Estimates, from a fitted model

For each compound: ML-estimated tensile modulus [GPa]; ML-estimated fusion temperature [K]
PrB2S2: 144 1846
Fm-3m Ti2V3C4O: 400 2626
Nd₄Hf₂Ta₂O₁₅: 207 2419
Li₀.₉₄Mg₀.₀₆CoPO₄: 124 1304
Ca2YFeCu2Se7: 58 1221
BaSb: 42.9 1451
RePd₃: 273 1819
Ir₀.₈₈Ru₀.₁₂: 523 2530